## Na₅ReO₆ in No. 12
ML-r2SCAN shifted to the HSE06 gap results
birefringence at long wavelengths: 0.0234

## PtZrCl₆ in No. 12
ML-r2SCAN+rVV10 shifted to the HSE06 gap results
birefringence at long wavelengths: 0.220

## TlNpCl₆ in No. 148
ML-r2SCAN+rVV10 shifted to the HSE06 gap results
birefringence at long wavelengths: 0.0270

## K₄ZnBi₂ in No. 20
ML-r2SCAN shifted to the HSE06 gap + spin-orbit coupling results
birefringence at long wavelengths: 0.77

## Co₃ClF₅ in No. 8
ML-r2SCAN+U shifted to the HSE06 gap results
birefringence at long wavelengths: 0.047

## YbZr₃Pb₃IO₁₀ in No. 2
ML-r2SCAN shifted to the HSE06 gap results
birefringence at long wavelengths: 0.056

## KSrPSe₄ in No. 62
ML-r2SCAN+rVV10 shifted to the HSE06 gap results
birefringence at long wavelengths: 0.057

## Zn₁₅Te₂Se₃S₁₀ in No. 43
ML-r2SCAN+rVV10 shifted to the HSE06 gap results
birefringence at long wavelengths: 0.0138

## RbMgAlF₆ in No. 74
ML-r2SCAN shifted to the HSE06 gap results
birefringence at long wavelengths: 0.0033

## C4H20B20S4 in P-1
ML-r2SCAN+rVV10 shifted to the HSE06 gap results
birefringence at long wavelengths: 0.246

## Cs₂SrBr₃Cl in No. 149
ML-r2SCAN+rVV10 shifted to the HSE06 gap results
birefringence at long wavelengths: 0.0081

## Li₂PuSe₃ in No. 12
ML-r2SCAN+rVV10 shifted to the HSE06 gap results
birefringence at long wavelengths: 0.38